Calculated results with some random noise added

Formula & Case & Functional & Result \\
\hline
monoclinic HfO2 & complex of N at an O site and interstitial Cu & approximate HSE06 & binding energy of the complex formed via N_O(-1) + Cu_i(+2) → N_O–Cu_i(+1) 0.21 eV \\
4H-silicon carbide & pair made of B on the Si site and vanadium on the Si site & approximate HSE06 & association energy for neutral defects (positive = bound) 1.5 eV \\